# Learned estimates of DFT results for materials that may not exist (not first-principles results)

| compound | symmetry | system | method | remark | result |
|---|---|---|---|---|---|
| cubic LaCd(110) with a hexagonal Ti5Si3(10-10) overlayer | - | - | ML-r2SCAN+rVV10 | this method failed a lab check | work of separation 2.68 J/m² |
| La3Mg4Sb2Pt13 | Pc | - | ML-PBEsol | - | predicted band gap 0.00 eV |
| (111)-oriented Zr3ZnC surface | Pm-3m | - | ML-r2SCAN+rVV10 | - | surface energy 2.40 J/m2 |
| TaNi2Ga/In2AsP(001) contact | - | - | ML-r²SCAN | - | interface energy 0.64 J/m² |
| InAl2Sb3 | P-4m2 | interstitial Y | an ML model of the study of a defect (r2SCAN+rVV10, against HSE06's band edges) | further charges may be stable | defect's formation energy in mid-gap, under the growth that favours it 2.96 eV |
| AcLiOI2 | F-43m | - | ML-GW (G₀W₀@r2SCAN) | - | predicted band gap 5.57 eV |
| Fr3Ag2F9 | P-3m1 | neutral Fr vacancy, Fr-rich | ML-r²SCAN | - | formation energy 7.08 eV |
| film of tetragonal V8N(210) on orthorhombic AlGaN2(010) [wurtzite (10-10)] | - | - | ML-r2SCAN+rVV10 with HSE06 band edges | this method failed a lab check | electron barrier 1.65 eV |
| Ba3Rh on amorphous Al2O3 with 4.5 O/nm² between them | - | - | ML-r²SCAN | a learned potential made the glass | unrelaxed work of separation 2.21 J/m² |
| Zn2GeSiP4 | Cc | B_Ge, in the growth that favours it most | ML-r2SCAN with HSE06 band edges | further charges may be stable | formation energy with Fermi level in mid gap 0.65 eV |
| (001)-oriented Ga4Y surface | C2/m | - | ML-r²SCAN | - | work function 4.32 eV |
| SiO2(110) (rutile structure) with a Ce(111) overlayer | - | - | ML-r2SCAN+rVV10 | this method failed a lab check | work of separation 1.92 J/m² |
| TlAg3HfS4 | P-43m | (110) surface | ML-r2SCAN+rVV10 | - | ionization potential 5.47 eV |
| cuprite Cu2O(110) with a hexagonal Pd2Si(10-10) overlayer | - | - | ML-r2SCAN+rVV10 | this method failed a lab check | work of separation 2.20 J/m² |
| RbPt2H7 | Cmmm | (010) surface | ML-r²SCAN | - | work function 2.83 eV |
| In2Au2Fr | P4/nmm | - | ML-PBEsol + SOC | - | resistivity at 300 K 41.1 μΩ cm |
| MgS0.6875Se0.3125/Zn0.375Cd0.625S on Ge(110) | - | - | ML-HSE06 + SOC | this method failed a lab check | electron barrier from the first layer into the second -1.07 eV |
| Pb2CuO3 | Pnma | - | ML-r2SCAN+rVV10 | - | mean lattice thermal conductivity with one isotope of each element at 300 K by the Boltzmann equation in r2SCAN 3.07 W/(m K) |
| (111)-oriented AlGaPd2Ba surface | P4/nmm | - | ML-r²SCAN | - | work function 3.11 eV |
| a-GeO2–Al2O3–ZrO2 (55.1 mol% GeO2, 19.8 mol% Al2O3, 25.1 mol% ZrO2) | - | - | ML-r2SCAN+rVV10 | a learned potential made the glass | density 4.23 g/cm³ |
| (0001)-oriented Y3HfC2 surface | P-3m1 | - | ML-r²SCAN | - | work function 3.73 eV |
| Cs5SiAs2P | P21/c | temperature: 300 | ML-r2SCAN+rVV10 | - | mean lattice thermal conductivity with one isotope of each element at 300 K by the Boltzmann equation in r2SCAN 0.33 W/(m K) |
| SrCuF4 | Cmc21 | (110) surface, from the bulk band edges | ML-r²SCAN | - | ionization potential 5.60 eV |
| amorphous I56Si34Ti10 oxide | - | - | an ML model of a learned potential | - | density 3.85 g/cm³ |
| Am4O7 | Pmna | - | ML-r²SCAN | - | formation energy -3.19 eV/atom |
| Ta2Ac2O7Cl2 | P21 | - | ML-HSE06 | - | predicted band gap 4.69 eV |
| Cd5OS4 | I-4m2 | - | ML-r2SCAN+rVV10 | without LO-TO splitting | highest zone-center phonon 402 cm-1 |
| GeS2 (2L) | - | - | ML-r2SCAN+rVV10 | this method failed a lab check | work of separation 0.243 J/m² |
| Al(001) on Li2O(111) (antifluorite structure) | - | - | ML-r2SCAN+rVV10 | this method failed a lab check | work of separation 0.42 J/m² |
| amorphous Al0.5Ti0.5O0.7N0.7 on InAlAs2 | - | - | ML-r2SCAN with hybrid band edges | a learned potential made the glass; this method failed a lab check | electron barrier 0.47 eV |
| WMg2Na3O6 | C2/m | - | ML-r²SCAN | - | formation energy -2.37 eV/atom |
| PtGe2/AlAs(110) contact | - | - | ML-r²SCAN | - | interface energy 0.74 J/m² |